Estimates, from a fitted model

For each compound: ML-estimated bulk modulus K [gigapascals]; ML-estimated Debye temperature Θ_D [K]
magnesium sulfide (MgS2) 68 452
lutetium bismuth oxide (LuBiO3) 87 279
SrNiPF (No. 129) 80 327
K0.02V0.87SbCo0.98 129 368
K0.38Na1.62MgC2O6 64 506
lanthanum magnesium manganese oxide (La0.5Mg0.5MnO3) 164 528
intermetallic NiMoRh 257 429
rubidium tungsten selenide (Rb3W15Se17) 35.7 166